Rough figures, taken from calculations and perturbed at random

InGaAs2 (space group P-4m2), vacancy-mediated Te diffusion, ordered zinc-blende, on As's site, paired with a vacancy of As, charge +2 / approximate r2SCAN (remark: The guest and the vacancy have formal charges of one sign, so they may repel, and be kept together only by the definition; In r2SCAN, at the highest saddle, a mostly filled level lies 0.22 eV above the host's conduction edge, so with that method's gap the defect may not hold this charge there) / migration barrier (within the (0 0 1) plane): 2.3 eV
monoclinic HfO2 (space group P21/c), complex of substitutional Mg on the Hf sublattice and Sr at a Hf site / approximate HSE06 (remark: the host may rearrange around Mg_Hf–Sr_Hf(0); the host may rearrange around Mg_Hf–Sr_Hf(-2)) / 0/-2 ionization level above the VBM: 1.54 eV
zinc-blende InP, magnesium substituting for indium paired with selenium replacing a phosphorus atom / approximate HSE06 / binding energy for Mg_In(-1) + Se_P(+1) → Mg_In–Se_P(0): 0.23 eV
c-BN, O at a site normally held by N as a nearest neighbour of Mg at a site normally held by B / approximate HSE06 / energy released by the reaction Mg_B(-1) + O_N(+1) → Mg_B–O_N(0): 1.58 eV
alpha-quartz SiO2, Ge_Si-N_O pair / approximate HSE06 / reaction energy gain for Ge_Si(0) + N_O(+1) + h⁺ → Ge_Si–N_O(+2): 0.58 eV
tetragonal SrTiO3, single Sc atom replacing Ti as a nearest neighbour of substitutional Al on the Ti site / approximate HSE06 (remark: sensitive to the host's soft mode; the perfect host can distort, which the reference lacks; the host may rearrange around Al_Ti–Sc_Ti(0)) / location of ε(0/-2) above the valence band edge: 0.96 eV
bixbyite In2O3, nearest-neighbour configuration of Ge occupying one In site and substitutional Si on the In site / approximate HSE06 / pair binding energy for a Fermi level at the host's own trapped hole's level: -0.13 eV
4H-SiC (space group P63mc), nearest-neighbor pair of a hydrogen atom at an interstitial site and oxygen on the carbon site / approximate HSE06 / binding energy of the +3 complex: -0.75 eV